Machine-learned estimates follow: all values approximate what the named method would give, and none is a calculation or measurement. Some random noise has been added.

For a vacancy of Ga next to interstitial Cr in zinc-blende GaAs (F-43m), surrogate HSE06 gives the binding energy (positive if they attract) (between neutral defects) as 3.79 eV.
Modelling Al(111) bonded to HfSi₂(101) (C49 structure) with 11.4 atoms of carbon per square nanometre in between (remark: not checked against measurements) with surrogate r2SCAN, one finds that the interfacial work of separation (both surfaces relaxed, impurity retained by the one that binds it more strongly) is 1.6 J/m².
In this work, the Eb for neutral pair from neutral constituents (energy released on pairing) for the Y_In–Zr_i complex in zinc blende indium(III) phosphide at the surrogate HSE06 level is about 0.69 eV.
Within surrogate r2SCAN, the interface segregation energy (lowest-energy interface site minus semiconductor bulk site) for the Sb/Ge(110) heterointerface hosting titanium at an interstitial site (remark: an idealized interface) comes to -1.1 eV.
